Compound, Functional, Mass density (ρ) [g/cm³]
a-Sb17Si7Se76, an ML model of a learned potential, 4.46
amorphous 84.4SiO2–15.6Y2O3 (mol%), an ML model of a learned potential, 2.99
amorphous 42Al2O3–55.1SiO2–2.9La2O3 (mol%), an ML model of a learned potential, 2.78
a-Sb20Se18Ge11S37Te14, an ML model of a learned potential, 4.21
amorphous Ge69Y31 oxide, an ML model of a learned potential, 4.10
a-Ge38Sb9Ga31Se22, an ML model of a learned potential, 4.92
amorphous 79.1SiO2–13Y2O3–7.9MgO (mol%), an ML model of a learned potential, 2.94
amorphous Si0.59Sc0.41OxNy (N/(N+O) = 0.11), an ML model of a learned potential, 2.90
a-Te56Si7As30Se7, an ML model of a learned potential, 5.07
amorphous Si85Cu15 oxide, an ML model of a learned potential, 2.32
amorphous 62.1SiO2–23.4Y2O3–14.5Sc2O3 (mol%), an ML model of a learned potential, 3.67
a-Sb10Ga7Si16Se67, an ML model of a learned potential, 4.00